{"formula": "Cu2Ga2TeS3", "sg": "C2", "case": "Tm on Cu's site, in the growth that favours it most", "xc": "ML-r2SCAN with HSE06 band edges", "remark": "further charges may be stable", "defect formation energy with EF halfway between the VBM and CBM [eV]": 2.57}
{"formula": "PbSr4O5", "sg": "I4, no. 79", "xc": "ML-HSE", "predicted electronic band gap [eV]": 3.83}
{"formula": "SrCN2", "sg": "P63/mmc", "xc": "ML-r²SCAN", "high-frequency dielectric constant ε∞ (r2SCAN)": 2.97}
{"formula": "amorphous SiO2–largely disordered PbTi interface", "xc": "ML-r²SCAN", "remark": "a learned potential made the glass", "unrelaxed work of separation [J m-2]": 0.45}